SAs<sub>6</sub>Te<sub>10</sub> in No. 166 by ML-HSE06 → predicted band gap in the presence of spin-orbit coupling 0.3 eV
Ho<sub>3</sub>FeB<sub>7</sub> in No. 123 by ML-r2SCAN → mean vibrational frequency 435 cm^-1
LaMg3Bi3 in R-3, As on Bi's site by ML-r2SCAN+rVV10 with HSE06 band edges (remark: further charges may be stable) → donor ionization energy (0/1+) 1.2 eV
Ge3RhPd2Al3 in C2 by ML-r2SCAN → Im ε<sub>inter</sub> at ħω = 1.5 eV 23
Im-3m W(110) on R-3m Ba2NF(10-14) by ML-r2SCAN+rVV10 → potential step due to the interface dipole 3.6 eV
Zn<sub>17</sub>H<sub>16</sub>N<sub>4</sub>Te in No. 2 by ML-r2SCAN+rVV10 shifted to the HSE06 gap → limiting efficiency of a 0.5-micrometre-thick solar cell based on the direct absorption spectrum 12 %
Cd2Sb2O7 in Fd-3m by ML-HSE06 → electronic polarizability 16 Å³ per formula unit
amorphous Ta58Y22La20 oxide by ML-r2SCAN+rVV10 (remark: a learned potential made the glass) → average bond length d<sub>avg</sub> 2.18 Å
Pd<sub>2</sub>Cu in No. 164 by ML-r2SCAN → Im ε<sub>inter</sub> at ħω = 1.5 eV 24
Sc<sub>6</sub>NiIn<sub>2</sub> in No. 189 by ML-r2SCAN → light transmittance τ<sub>v</sub> of a 10 nm layer 34 %
S<sub>16</sub>H<sub>8</sub>F<sub>2</sub>N<sub>2</sub>O<sub>2</sub> in No. 14 by ML-r2SCAN+rVV10 shifted to the HSE06 gap → direct absorption edge (α = 1 μm⁻¹) 3.6 eV
Y<sub>2</sub>FeNiIn<sub>4</sub> in No. 38 by ML-r2SCAN → universal anisotropy 1.2
Li3Tl3Br4Cl8 in P21/c by ML-r2SCAN+rVV10 → energy of cohesion 2.8 eV/atom
Sr3Sc2HfC6 in C2/m by ML-r2SCAN+rVV10 → Im ε<sub>inter</sub> at ħω = 3 eV 4.8
Sr5V3O12F in P63/m, interstitial H by ML-r2SCAN with HSE06 band edges (remark: further charges may be stable) → (1−/0) CTL below the CBM 0.8 eV
Ti<sub>2</sub>FeIn<sub>2</sub> in No. 139 by ML-r2SCAN → bulk modulus 92 GPa